* CaHfO₃/SrTiO₃ heterojunction on NaTa₀.₂₅Nb₀.₇₅O₃(001): an ML model of a dielectric-dependent hybrid + SOC (remark: this method failed a lab check) conduction band offset Ec(SrTiO₃) − Ec(CaHfO₃) -2.62 eV
* AlGaInZr₂ in P4/mbm, #127: ML-r2SCAN meta-GGA estimated energy band gap 0.00 eV
* CoMg₂MoO₁₄V₆ in P-1, #2: ML-HSE06 hybrid DFT electronic contribution to the dielectric constant 5.25
* S₃ScY in C2/m, #12: ML-r2SCAN meta-GGA electronic contribution to the dielectric constant 6.55
* corundum-type Al₂O₃(11−20) with a Ce(111) overlayer: ML-r²SCAN+rVV10 (remark: this method failed a lab check) interfacial cleavage energy 1.94 J/m2
* CClU₂ in R-3m, #166, (0001) slab: ML-r²SCAN+rVV10 work function 4.04 eV
* In0.25Al0.75Sb/Al0.5Ga0.5As0.25Sb0.75 on AlSb(110): ML-HSE06 + SOC (remark: this method failed a lab check) valence band offset Ev(In₀.₂₅Al₀.₇₅Sb) − Ev(Al₀.₅Ga₀.₅As₀.₂₅Sb₀.₇₅) -0.01 eV
* BiCsZn in P-6m2, #187, (20-21) slab: ML-RPBE IP 3.10 eV
* Li2SeS3 in P21/c, (100) surface: ML-r2SCAN meta-GGA IP 5.68 eV
* BiYO3/CaZr0.5Ti0.5O3 on LaScO3(001): an ML model of a dielectric-dependent hybrid + SOC (remark: this method failed a lab check) conduction band offset Ec(CaZr₀.₅Ti₀.₅O₃) − Ec(BiYO₃) -0.25 eV
* Si-Ti-Al-La-O glass (cation ratio Si:Ti:Al:La = 33:28:27:12): ML-r2SCAN meta-GGA (remark: a learned potential made the glass) formation energy per atom -3.13 eV per atom
* HfSeTe bilayer: ML-r²SCAN+rVV10 (remark: this method failed a lab check) reversible work of separation per unit interface area 0.292 J/m2
* NaCl(100)/CuRhO₂(10-14), fit 2: ML-r²SCAN+rVV10 with HSE06 band edges valence band offset Ev(NaCl) − Ev(CuRhO₂) -2.63 eV
* Ra3Sr3Li2Al2As4Se4 in P1: ML-r2SCAN meta-GGA K0 39.9 GPa
* Al₃GaP₄ in Pmn2₁, #31, (010) slab: ML-r2SCAN meta-GGA IP 5.85 eV
* AgGeO₅Sb in C2/c, #15, substitutional tungsten impurity at the antimony site (WSb), in the growth that favours it most: ML-r²SCAN with HSE06 band edges (remark: further charges may be stable) E_form (EF at midgap) 0.89 eV